# Machine-learning estimates for possibly hypothetical materials (not first-principles results)

* C2H8Br2N2Mg in Ima2: ML-r2SCAN+rVV10 electron effective mass 0.75 m0
* BaCo2GeO6 in Pbcm: ML-r2SCAN+U electron effective mass 2.67 m0